Machine-learning estimates, not calculations

Within surrogate r2SCAN+rVV10, hexagonal Tc(10-11)/cubic ZrO2(110) (remark: this method failed a lab check: work of separation) is found to have a work of separation of 1.9 J/m². cubic Ca(100)/hexagonal ZnS(0001)A [4H polytype] was studied in surrogate r2SCAN+rVV10 (remark: this method failed a lab check: work of separation), where its work of separation equals 1.8 J/m². cubic NbC(100)/tetragonal Ir3Si(001) was studied in surrogate r2SCAN+rVV10, where its work of separation equals 4 J/m². Within surrogate r2SCAN+rVV10, Heusler Co2MnGe(110)/cubic CaSe(100) (remark: this method failed a lab check: work of separation) is found to have a work of separation of 1 J/m². hexagonal Zr(10-11)/orthorhombic SrGa2Te4(010) was studied in surrogate r2SCAN+rVV10 (remark: this method failed a lab check: work of separation), where its work of separation equals 1.7 J/m². Within surrogate r2SCAN+rVV10, rhombohedral LaCuO3(11-20)/monoclinic Sr2Ru3O10(10-1) is found to have a work of separation of 1.1 J/m². Within surrogate r2SCAN+rVV10, cubic LuMg(111)/hexagonal V2AlC(0001) is found to have a work of separation of 2.9 J/m². Within surrogate r2SCAN+rVV10, orthorhombic Y3Ge5(001)/hexagonal MoSe2(0001) (remark: this method failed a lab check: work of separation) is found to have a work of separation of 0.4 J/m². Within surrogate r2SCAN+rVV10, tetragonal ScPO4(100)/cubic K2SiF6(111) is found to have a work of separation of 0.3 J/m². Within surrogate r2SCAN+rVV10, δ-Ni2Si(101)/hexagonal Zr(0001) is found to have a work of separation of 4.4 J/m². Within surrogate r2SCAN+rVV10, trigonal Ti2O(10-10)/rhombohedral GeTe(11-20) (remark: this method failed a lab check: work of separation) is found to have a work of separation of 2.8 J/m². fcc Cu(100)/rhombohedral ZnTiO3(10-14) was studied in surrogate r2SCAN+rVV10 (remark: this method failed a lab check: work of separation), where its work of separation equals 1.2 J/m². Pnnm RuAs2(010) on Pnnm FeAs2(010) was studied in surrogate r2SCAN+rVV10, where its work of separation equals 3.4 J/m². Within surrogate r2SCAN+rVV10, Fm-3m YH2(111) on P63/m Si3N4(0001) (remark: this method failed a lab check: work of separation) is found to have a work of separation of 2.8 J/m². Within surrogate r2SCAN+rVV10, cubic V3Sn(110)/fcc Pd(100) is found to have a work of separation of 5.4 J/m². Within surrogate r2SCAN+rVV10, cubic DyH2(111)/orthorhombic Cu3Sn(021) is found to have a work of separation of 1.7 J/m². Within surrogate r2SCAN+rVV10, a Cd(0001) coating on orthorhombic perovskite-structured LaInO3(100) (remark: this method failed a lab check: a work of adhesion's change between two substrates) is found to have a work of separation of 0.7 J/m². Within surrogate r2SCAN+rVV10, tetragonal InGaSb2(112) [zincblende (110)]/trigonal SnS2(0001) is found to have a work of separation of 0.2 J/m². Within surrogate r2SCAN+rVV10, orthorhombic Hf3AlN(001)/tetragonal Sr2TiO4(001) (remark: this method failed a lab check: work of separation) is found to have a work of separation of 1.3 J/m². I4/mmm Ba2ZnN2(001) on Pnnm RuSb2(101) was studied in surrogate r2SCAN+rVV10, where its work of separation equals 0.9 J/m². Within surrogate r2SCAN+rVV10, rhombohedral PdCoO2(01-12)/cubic LuMg(110) is found to have a work of separation of 3.8 J/m². cubic SrS(100)/orthorhombic CaCl2(010) was studied in surrogate r2SCAN+rVV10, where its work of separation equals 0.5 J/m². Within surrogate r2SCAN+rVV10, fcc Pb(111)/cubic C(111) (remark: this method failed a lab check: work of separation) is found to have a work of separation of 2.4 J/m². Pnma Nb2C(100) on I4/mcm Mo5Si3(100) was studied in surrogate r2SCAN+rVV10, where its work of separation equals 4.3 J/m².